The ML-estimated volume per atom of LiCa2Sb3 lies near 27.0 Å³. Short answer: ML-estimated atomic volume of Zn6Rh7Al16 (space group Fm-3m) is 14.10 Å³/atom.